Estimates, from a fitted model

For each compound: ML-estimated band gap [electron volts]; ML-estimated room-temperature thermal conductivity [W/(cm K)]; ML-estimated formation energy [eV atom⁻¹]
Cr1 Cs5 O12 Sb4 is 2.18 0.011 -1.82
SbS0.8Te0.2I is 1.67 0.0074 -0.29
Cd3 O4 Sr1 is 2.59 0.037 -1.77
Li4 O4 Sn1 is 4.69 0.050 -2.15
GaAs0.86P0.14 is 1.57 0.12 -0.44
Si1.74Ge4.26I10O7 is 2.98 0.012 -1.16
Li0.8Cs3.2Re6S11 is 1.05 0.012 -0.88
monoclinic K0.7Cs0.3BaB5O9 [P21/c] is 4.20 0.025 -2.78
Cu1.5Ag0.5ZnSnSe4 is 0.98 0.017 -0.47
Fe1.8Co0.2O3 is 2.05 0.08 -1.69
Bi4 Pb3 Se9 is 0.34 0.009 -0.38
Ag2 Ga2 Ge1 Se6 is 1.96 0.0056 -0.49
tetragonal Br1 Mo1 Na3 O4 [P4/nmm] is 4.46 0.017 -2.09
Nb3Br0.24Cl7.76 is 0.98 0.019 -1.51
B1 C1 Ca3 Cl2 P1 is 2.26 0.027 -1.41
Lu0.62Yb0.38VO4 is 3.62 0.048 -3.16
C9.9Rh0.1H8 is 3.28 0.051 0.07
SnSe0.1S1.9 is 2.06 0.032 -0.52
Cs1 O5 Ti1 V1 is 2.50 0.018 -2.78
Bi1 Lu1 O1 S1 Se1 is 0.64 0.012 -1.75
Ge4 Rb10 S17 Zn4 is 3.30 0.010 -1.15
AgBiP2Se0.72S5.28 is 1.61 0.0078 -0.30
Al1 Ge14 Li1 is 0.80 0.13 -0.04
cubic Zn0.02Ca0.98F2 [Fm-3m] is 11.11 0.077 -4.21